Estimates, from a fitted model

For each compound: ML-estimated direct band gap [electronvolts]; ML-estimated band gap [eV]; ML-estimated Debye temperature [K]; ML-estimated enthalpy of formation [eV atom⁻¹]
RbPrGeSe4 | 2.37 2.30 170 -1.33
Ta4H2O11 | 4.28 4.03 410 -2.72
YKGeSe4 | 2.40 2.24 190 -1.29
Cu0.05Tl0.95Se | 0.85 0.85 130 -0.29
Li6Zn4GeSe9 | 2.66 2.47 270 -1.03
FeAs5O14 | 3.58 3.15 390 -1.43
TiCo4S4 | 0.54 0.35 410 -0.76
Ce2Fe2Te3O9 | 2.18 2.51 310 -2.09
Sn0.96Ag0.04O | 2.49 1.51 280 -1.42
K2Pd0.5Pt0.5C2 | 2.13 2.05 230 -0.08
SrHoNaSe2.98Te0.02 | 3.21 3.02 240 -2.02
In0.25Al0.75N | 4.35 3.98 690 -1.22
MgAs6Te10 | 0.54 0.73 190 -0.16
HfNF | 3.85 3.33 420 -2.82
orthorhombic Rb2SiAs2 (space group Ibam, no. 72) | 1.97 1.57 170 -0.55
LiMn0.85Cu0.15F4 | 3.55 3.17 410 -2.86
K2RhC2 | 1.91 1.92 250 0.01
Ni0.91Cr0.09WO4 | 2.81 2.81 430 -1.97
KLaI4 | 3.70 3.85 110 -1.70
AgCdS3Tm | 2.83 2.38 220 -1.23
La1.27Bi0.73S3 | 1.77 1.32 260 -1.67